According to ML-r2SCAN and r2SCAN+rVV10, CuBiTeSe4 [I-4] has an electronic polarisability of 38.3 Å³ per formula unit.